Estimates from a network trained on simulations for possibly hypothetical materials

Compound, Space group, System, Theory, Remark, Result
triclinic Ag2PoBr6, "P-1, no. 2", -, ML-DFT (r2SCAN), -, shear modulus 5.5 GPa
rhombohedral Pd8Si3AsS4, "R-3m, no. 166", -, ML-DFT (r2SCAN), -, plasma frequency 3.23 eV
TlCaPS4, P21/m, -, ML-r2SCAN+rVV10, -, estimated band gap 2.43 eV
Bi2Se3 monolayer in contact with Cr(110), -, -, ML-r2SCAN+rVV10, -, unrelaxed work of separation 5.02 J/m²
monoclinic NiPtO3, "P2_1, no. 4", -, an ML model of an optimally tuned hybrid, -, estimated band gap 2.23 eV
crystalline NbScN2 on amorphous ZrO2, -, -, ML-DFT (r2SCAN), a learned potential made the glass; this method failed a lab check, effective work function 3.59 eV
glassy Bi2O3-La2O3 (molar ratio 70:30), -, -, ML-r2SCAN+rVV10, a learned potential made the glass, density 7.52 g/cm³
CdS/In0.375Al0.625As0.25Sb0.75 heterojunction (substrate: InP(110)), -, -, ML-HSE06 + SOC, this method failed a lab check, hole barrier from the first layer into the second -2.00 eV
LaVO4, I41/amd, F on O's site, ML-hybrid DFT (HSE06), further charges may be stable, transition level above valence band (+1/0) 3.16 eV
Ga0.25In0.75As/Ga0.625In0.375Sb heterojunction (substrate: GaSb(001)), -, -, ML-HSE06 + SOC, this method failed a lab check, hole barrier from the first layer into the second -0.62 eV
NaCaSb, F-43m, -, ML-DFT (r2SCAN), -, electronic permittivity by r2SCAN 6.20
HfZrSiC3, P3m1, -, ML-DFT (PBEsol), -, formation energy -0.57 eV per atom
(102) monoclinic La2ZnAu2Se surface, "P2_1, no. 4", -, ML-DFT (r2SCAN), -, work function 3.15 eV
interface between W3Os and a-SiO2, -, -, ML-DFT (r2SCAN), a learned potential made the glass; this method failed a lab check, effective work function 4.26 eV
La3YSe8, Cm, at 300 K, ML-r2SCAN+rVV10, -, isotopically pure lattice thermal conductivity 2.15 W/(m K)
trigonal SrVAsO6, "P312, no. 149", at a temperature of 300 K, ML-DFT (r2SCAN), -, isotopically pure lattice thermal conductivity 4.6 W/(m K)
cubic Zn4TeS3, "P-43m, no. 215", -, ML-r2SCAN+rVV10, -, estimated band gap 1.82 eV
Fddd RuGa2(111) on P42/mnm MnF2(100), -, -, ML-r2SCAN+rVV10 with HSE06 band edges, -, valence offset (film less substrate) 2.67 eV
cubic Sr6In2O, "Fm-3m, no. 225", -, ML-DFT (r2SCAN), -, shear modulus 15.7 GPa
amorphous Sb10As10Te44S36, -, -, ML-hybrid DFT (HSE06), a learned potential made the glass, estimated gap without tail states 1.49 eV
film of Mg(0001) on Pd-terminated PdCoO2(0001), -, -, ML-r2SCAN+rVV10, this method failed a lab check, work of separation 4.75 J/m²
CdMg4Se5, I-4m2, "(116) surface, from the bulk band edges", ML-hybrid DFT (HSE06), -, ionization potential 6.60 eV
trigonal Mo5Te, "P3_112, no. 151", -, ML-DFT (r2SCAN), -, formation energy 0.12 eV per atom
amorphous Be0.8Al0.2O1.1 on InP, -, -, ML-r2SCAN with hybrid band edges, a learned potential made the glass; this method failed a lab check, electron barrier 3.68 eV
CuFeV4O12, Pnc2, -, ML-r2SCAN+U and HSE06, -, electronic permittivity 5.40
(10-17) rhombohedral Co3Fe surface, "R-3m, no. 166", -, ML-DFT (r2SCAN), -, work function 4.83 eV
triclinic SrSi7P10, "P1, no. 1", S incorporated on the P sublattice (S_P), ML-hybrid DFT (HSE06), further charges may be stable, transition level above valence band (+1/0) 1.34 eV
tetragonal RaMn2N2, "I4/mmm, no. 139", -, ML-r2SCAN+rVV10, -, hole mass 1.38 m_e
monolayer antimonene on VN(100), -, -, ML-r2SCAN+rVV10 with HSE06 band edges, this method failed a lab check, electron barrier 0.44 eV
amorphous Al36B34Y30 oxide, -, -, ML-DFT (r2SCAN), a learned potential made the glass, static dielectric constant 9.9
"glassy SiO2–Y2O3–TiO2 (82.4 mol% SiO2, 9.9 mol% Y2O3, 7.7 mol% TiO2)", -, -, ML-hybrid DFT (HSE06), a learned potential made the glass, estimated gap with tail states 4.97 eV
V2C on GaAs(110), -, -, ML-DFT (r2SCAN), -, interface energy 1.56 J/m²